Estimated by a model fitted to DFT

estimated HSE06 run on baddeleyite (ZrO2), first-neighbour pair formed by I at a site normally held by O and Ge occupying one Zr site (remark: shallow levels aren't counted) finished: +1/-1 level below the conduction band minimum = 1.49 eV